Output of a DFT surrogate for materials that may not exist (not calculations):

Calculations on CsCaSbPd2 in Imm2 with ML-r2SCAN+rVV10 yield a density of 6.09 g/cm³. Calculations on Sc6FeAg5Ir in Cmmm with ML-DFT-r2SCAN yield a rms Fermi velocity of 3.77 ×10⁵ m/s.